ML-r2SCAN meta-GGA predicts that a Ti$_5$Si$_3$/H-terminated diamond(111) Schottky junction has an interfacial energy γ of 1.11 J m-2. ML-r2SCAN meta-GGA predicts that In on 4H-SiC(000-1) has an interfacial energy γ of 1.56 J m-2. ML-r2SCAN meta-GGA predicts that FeGe on CdSe(0001) has an interfacial energy γ of 1.27 J m-2. ML-r2SCAN meta-GGA predicts that a ScIr$_2$/Si(110) Schottky junction has an interfacial energy γ of -0.52 J m-2. ML-r2SCAN meta-GGA predicts that a La$_5$Si$_3$/SiGe(110) Schottky junction has an interfacial energy γ of -0.19 J m-2. ML-r2SCAN meta-GGA gives a Zr$_2$Si/GaN(10-10) Schottky junction an interfacial energy γ of 0.06 J m-2. ML-r2SCAN meta-GGA predicts that a ScRh$_3$/InGaP$_2$(110) Schottky junction has an interfacial energy γ of -0.65 J m-2. ML-r2SCAN meta-GGA gives a Ta$_2$Ni/β-Ga$_2$O$_3$(001) Schottky junction an interfacial energy γ of -0.70 J m-2. ML-r2SCAN meta-GGA predicts that a Ni$_3$Sb/Ge(110) Schottky junction has an interfacial energy γ of 0.40 J m-2. ML-r2SCAN meta-GGA gives TaRu on H-terminated diamond(001) an interfacial energy γ of 2.27 J m-2. ML-r2SCAN meta-GGA predicts that HfNi2Ga on AlN(10-10) has an interfacial energy γ of 1.70 J m-2. ML-r2SCAN meta-GGA gives an ErBi/BP(001) Schottky junction an interfacial energy γ of 0.87 J m-2. ML-r2SCAN meta-GGA gives a Co/InAlP$_2$(110) Schottky junction an interfacial energy γ of 1.48 J m-2. ML-r2SCAN meta-GGA gives a Nb$_3$Ir/InAlAs$_2$(001) Schottky junction an interfacial energy γ of 0.89 J m-2. ML-r2SCAN meta-GGA gives a Pt$_2$Si/CdSe(10-10) Schottky junction an interfacial energy γ of 1.09 J m-2. ML-r2SCAN meta-GGA predicts that an Y$_2$In/InAs(001) Schottky junction has an interfacial energy γ of -1.64 J m-2. ML-r2SCAN meta-GGA gives a Pt$_2$Ge/AlN(0001) Schottky junction an interfacial energy γ of 1.63 J m-2. ML-r2SCAN meta-GGA gives Sc on Ge(110) an interfacial energy γ of -3.33 J m-2. ML-r2SCAN meta-GGA gives a Nb$_3$Os/β-Ga$_2$O$_3$(100) Schottky junction an interfacial energy γ of -0.64 J m-2. ML-r2SCAN meta-GGA predicts that a CoGa/O-terminated diamond(111) Schottky junction has an interfacial energy γ of -2.91 J m-2. ML-r2SCAN meta-GGA gives MgEr on N-terminated diamond(110) an interfacial energy γ of 3.67 J m-2. ML-r2SCAN meta-GGA predicts that a ZrRu/diamond(111) Schottky junction has an interfacial energy γ of 3.00 J m-2. ML-r2SCAN meta-GGA predicts that a NiAs/AlSb(001) Schottky junction has an interfacial energy γ of 0.66 J m-2. ML-r2SCAN meta-GGA predicts that a La/BAs(110) Schottky junction has an interfacial energy γ of -2.88 J m-2.